Machine-learning estimates, not calculations

At the ML-estimated HSE06 level, the Be_Al-Cr_i complex in theta-Al2O3 [C2/m] (remark: shallow levels aren't counted) shows a transition level above valence band (+1/0) of 3.48 eV.
According to ML-predicted HSE06, Al on Ga's site next to interstitial Fe in zinc-blende GaP (remark: shallow levels aren't counted) has a ε(+1/0) above the valence band maximum of 1.12 eV.
According to ML-predicted HSE06, Te occupying one C site adjacent to a vacant C site in diamond (remark: shallow levels aren't counted) has a transition level above valence band (-1/-2) of 4.71 eV.
According to surrogate HSE06, a Pt_Si substitution beside substitutional N on the C sublattice in 4H-SiC (remark: shallow levels aren't counted) has a 0/-1 ionization level above the VBM of 1.88 eV.
At the surrogate HSE06 level, the 1NN complex of an interstitial Li atom with one Si atom in place of a host O atom in anatase (TiO2) (remark: shallow levels aren't counted) shows a transition level above valence band (+5/+1) of 2.86 eV.
According to ML-HSE06, I on O's site next to interstitial H in ferroelectric orthorhombic HfO2 (remark: shallow levels aren't counted) has an energy of the +6/+4 transition above the valence band top of 0.27 eV.
According to surrogate HSE06, Fe on In's site next to Nb on Zn's site in InGaZnO4 [P2/m] (an ordered alloy) (remark: shallow levels aren't counted) has a E(+3/+2) − E_VBM of 1.62 eV.
At the ML-HSE06 level, substitutional Al on the Sc site as a nearest neighbour of a vacancy left by a missing O atom in bixbyite Sc2O3 (remark: shallow levels aren't counted) shows a ε(+1/0) referenced to the valence band edge of 4.39 eV.
At the ML-estimated HSE06 level, the Mo_Si-Fe_i complex in diamond cubic Si (remark: shallow levels aren't counted) shows a ε(+1/0) referenced to the valence band edge of 0.82 eV.
According to ML-predicted HSE06, a nearest-neighbor pair of Fe at a Ga site and substitutional B on the Ga sublattice in monoclinic Ga2O3 (remark: shallow levels aren't counted) has a E(+2/+1) − E_VBM of 0.33 eV.
At the estimated HSE06 level, the 1NN complex of S occupying one N site with the V_Si defect in β-Si3N4 (remark: shallow levels aren't counted) shows a +1/0 ionization level above the VBM of 0.69 eV.
At the surrogate HSE06 level, the Cl_Te-F_Te pair in zinc-blende ZnTe (remark: shallow levels aren't counted) shows a +2/0 thermodynamic level (from VBM) of 1.28 eV.